{"compound": "interface of Al0.375In0.625As with Ga0.8125Al0.1875Sb grown on In0.5625Ga0.4375As(001)", "method": "ML-HSE06 with spin–orbit coupling", "remark": "this method failed a lab check", "VBO (In0.625Al0.375As relative to Al0.1875Ga0.8125Sb) [eV]": -0.9}
{"compound": "NiSn2Te4", "space_group": "P-4m2", "system": "(001)-oriented surface", "method": "ML-r2SCAN", "surface formation energy [J m-2]": 0.1}